{"formula": "MgCN2", "sg": "R-3m", "case": "N vacancy", "xc": "ML-r2SCAN with HSE06 band edges", "remark": "further charges may be stable", "(0/+) defect level below the bottom of the conduction band [eV]": 1.17}
{"formula": "Ti4BaO9", "sg": "Pmmn, No. 59", "case": "interstitial H", "xc": "ML-r2SCAN with HSE06 band edges", "remark": "further charges may be stable", "(0/+) defect level below the bottom of the conduction band [eV]": 0.58}
{"formula": "SnMgAg2S4", "sg": "I-42m, No. 121", "case": "Mg on the Ag site", "xc": "ML-r2SCAN+rVV10 with HSE06 band edges", "remark": "further charges may be stable", "(0/+) defect level below the bottom of the conduction band [eV]": 0.01}
{"formula": "KCaP3O9", "sg": "Pnma", "case": "Li on Ca's site", "xc": "ML-DD-RSH-CAM", "remark": "further charges may be stable", "(0/+) defect level below the bottom of the conduction band [eV]": 7.67}
{"formula": "Ga3InN4", "sg": "Cm, No. 8", "case": "interstitial H", "xc": "ML-HSE06", "remark": "further charges may be stable", "(0/+) defect level below the bottom of the conduction band [eV]": 0.00}
{"formula": "Al2SeSi", "sg": "P-43m, No. 215", "case": "interstitial Al", "xc": "ML-r2SCAN with HSE06 band edges", "remark": "further charges may be stable", "(0/+) defect level below the bottom of the conduction band [eV]": 0.07}
{"formula": "CuCd4LiTe3S2", "sg": "Pc, No. 7", "case": "interstitial Te", "xc": "ML-HSE06", "remark": "further charges may be stable", "(0/+) defect level below the bottom of the conduction band [eV]": 1.21}
{"formula": "Tl2SiS3", "sg": "P-1, No. 2", "case": "substitutional Pb on the Tl site", "xc": "ML-HSE06", "remark": "further charges may be stable", "(0/+) defect level below the bottom of the conduction band [eV]": 0.32}
{"formula": "LaSe2", "sg": "P2_1/c, No. 14", "case": "substitutional Ni on the Se site", "xc": "ML-HSE06", "remark": "further charges may be stable", "(0/+) defect level below the bottom of the conduction band [eV]": 0.62}
{"formula": "GaAlAs2", "sg": "P-4m2, No. 115", "case": "vacant Ga site", "xc": "ML-HSE06", "remark": "further charges may be stable", "(0/+) defect level below the bottom of the conduction band [eV]": 1.24}
{"formula": "leiteite ZnAs2O4", "case": "substitutional Dy on the Zn site", "xc": "ML-r2SCAN+rVV10 with HSE06 band edges", "remark": "further charges may be stable; 4f levels left out", "(0/+) defect level below the bottom of the conduction band [eV]": 1.26}
{"formula": "GaCdSbSe", "sg": "R3m, No. 160", "case": "substitutional Si on the Ga site", "xc": "ML-r2SCAN+rVV10 with HSE06 band edges", "remark": "further charges may be stable", "(0/+) defect level below the bottom of the conduction band [eV]": 0.01}